Surrogate-model predictions

ML-predicted HSE06 predicts that V_{Ge}-mediated Na_{Ge} diffusion in cubic Ge (Fd-3m, No. 227) (diamond-cubic, q=+1) has a migration barrier of 1.53 eV.
estimated r2SCAN gives Sn_{i} diffusion in hexagonal SiC (P6_3mc, No. 186) (4H, q=+4) a migration barrier of 3.55 eV.
ML-predicted r2SCAN predicts that Pd_{i} diffusion in cubic CdTe (F-43m, No. 216) (zinc-blende, q=+2) has a migration barrier of 0.77 eV.
ML-estimated HSE06 gives In migration by the interstitial mechanism in LaAlO3 (R-3c) (rhombohedral, charge +3) a migration barrier of 1.25 eV.
ML-predicted r2SCAN predicts that V_{B}-mediated Re_{B} diffusion in cubic BAs (F-43m, No. 216) (zinc-blende, q=-2) has a migration barrier of 3.38 eV.
estimated HSE06 predicts that Al_{i} diffusion in cubic ZnTe (F-43m, No. 216) (zinc-blende, q=+3) has a migration barrier of 1.09 eV.
surrogate r2SCAN predicts that La migration by the interstitial mechanism in SiGe (F-43m) (ordered zinc-blende, charge +3) has a migration barrier of 1.59 eV.
ML-HSE06 gives V_{O}-mediated S_{O} diffusion in tetragonal ZrSiO4 (I4_1/amd, No. 141) (zircon-type, q=0) a migration barrier of 4.18 eV.